A fitted model's guesses for possibly hypothetical materials:

[ML-r2SCAN, quasi-harmonic to first order] Mn5Ba6O13 (C2): r2SCAN-calculated average linear thermal expansivity at T = 300 K = 11.9 ppm/°C
[ML-r2SCAN meta-GGA] CoZrP (Fm-3m): average linear thermal expansion coefficient at 300 K = 8.1 ppm/°C
[ML-r2SCAN, quasi-harmonic to first order] Mn6Ca2Ge7 (P3m1): r2SCAN-calculated average linear thermal expansivity at T = 300 K = 16.6 ppm/°C
[ML-r2SCAN, quasi-harmonic to first order] Rh7Ni4Al5 (P-43m): r2SCAN-calculated average linear thermal expansivity at T = 300 K = 9.5 ppm/°C
[ML-r2SCAN meta-GGA] Fe3CoMo3W (Fd-3m): average linear thermal expansion coefficient at 300 K = 7.2 ppm/°C
[ML-r2SCAN, quasi-harmonic to first order] W2Ni5Er (Immm): r2SCAN-calculated average linear thermal expansivity at T = 300 K = 8.9 ppm/°C
[ML-r2SCAN, quasi-harmonic to first order] W3Si2O13 (P-1): r2SCAN-calculated average linear thermal expansivity at T = 300 K = 6.7 ppm/°C
[ML-r2SCAN meta-GGA] Al2CuSr2 (Immm): average linear thermal expansion coefficient at 300 K = 16.6 ppm/°C
[ML-r2SCAN meta-GGA] ZnTe2O5 (Pbcn): average linear thermal expansion coefficient at 300 K = 9.3 ppm/°C
[ML-r2SCAN+rVV10] NbLi3O3 (Pnma): average linear thermal expansion coefficient at 300 K = 14.1 ppm/°C
[ML-r2SCAN, quasi-harmonic to first order] Rh4NiSi2 (P-6m2): r2SCAN-calculated average linear thermal expansivity at T = 300 K = 9.6 ppm/°C
[ML-r2SCAN, quasi-harmonic to first order] Nb3Cd2Ni3Ag (Pnma): r2SCAN-calculated average linear thermal expansivity at T = 300 K = 11.4 ppm/°C
[ML-r2SCAN, quasi-harmonic to first order] Nb5V7O30 (P2): r2SCAN-calculated average linear thermal expansivity at T = 300 K = 4.9 ppm/°C
[ML-r2SCAN meta-GGA] BaCl2O6 (I4mm): average linear thermal expansion coefficient at 300 K = 25.0 ppm/°C
[ML-r2SCAN, quasi-harmonic to first order] Os4Ta3Li (I4/mmm): r2SCAN-calculated average linear thermal expansivity at T = 300 K = 5.4 ppm/°C
[ML-r2SCAN+rVV10] Mg4Te3Se (P-43m): average linear thermal expansion coefficient at 300 K = 5.3 ppm/°C
[ML-r2SCAN, quasi-harmonic to first order] LiLaBi (P21/m): r2SCAN-calculated average linear thermal expansivity at T = 300 K = 15.9 ppm/°C
[ML-r2SCAN meta-GGA] PdIr2SnHf12 (P3m1): average linear thermal expansion coefficient at 300 K = 7.8 ppm/°C
[ML-r2SCAN meta-GGA] Ga2Sc5N4 (Cmce): average linear thermal expansion coefficient at 300 K = 8.6 ppm/°C
[ML-r2SCAN, quasi-harmonic to first order] RhGdTe (F-43m): r2SCAN-calculated average linear thermal expansivity at T = 300 K = 11.5 ppm/°C
[ML-r2SCAN, quasi-harmonic to first order] Cr2YB6 (Pm): r2SCAN-calculated average linear thermal expansivity at T = 300 K = 6.1 ppm/°C
[ML-r2SCAN, quasi-harmonic to first order] Ni3FeMn4Ge4 (P63/mmc): r2SCAN-calculated average linear thermal expansivity at T = 300 K = 15.3 ppm/°C
[ML-r2SCAN, quasi-harmonic to first order] AgSeO4 (C2/c): r2SCAN-calculated average linear thermal expansivity at T = 300 K = 17.5 ppm/°C
[ML-r2SCAN, quasi-harmonic to first order] GaLaB3 (Cmcm): r2SCAN-calculated average linear thermal expansivity at T = 300 K = 8.7 ppm/°C
[ML-r2SCAN+rVV10, quasi-harmonic to first order] Ti3Te4Se2 (C2/m): r2SCAN-calculated average linear thermal expansivity at T = 300 K = 18.5 ppm/°C
[ML-r2SCAN+rVV10, quasi-harmonic to first order] ScInCu2S4 (P-1): r2SCAN-calculated average linear thermal expansivity at T = 300 K = 11.0 ppm/°C
[ML-r2SCAN meta-GGA] NbBa7N8 (R-3m): average linear thermal expansion coefficient at 300 K = 14.3 ppm/°C
[ML-r2SCAN meta-GGA] Lu3Ge2ClO8 (Fd-3m): average linear thermal expansion coefficient at 300 K = 7.1 ppm/°C
[ML-r2SCAN, quasi-harmonic to first order] TaBa3RbO6 (R-3c): r2SCAN-calculated average linear thermal expansivity at T = 300 K = 13.6 ppm/°C
[ML-r2SCAN meta-GGA] FeY3Si5Te4 (P-3m1): average linear thermal expansion coefficient at 300 K = 12.0 ppm/°C
[ML-r2SCAN meta-GGA] ReC (Fm-3m): average linear thermal expansion coefficient at 300 K = 5.4 ppm/°C
[ML-r2SCAN, quasi-harmonic to first order] CrSc2 (P4/mmm): r2SCAN-calculated average linear thermal expansivity at T = 300 K = 11.6 ppm/°C